Machine-learning estimates, not calculations

ML-predicted HSE06 gives the nearest-neighbour pair of the Cr interstitial and the Ti-on-Hf substitution in polar orthorhombic HfO2 (remark: shallow levels aren't counted) a +3/+2 level relative to the VBM of 2.06 eV.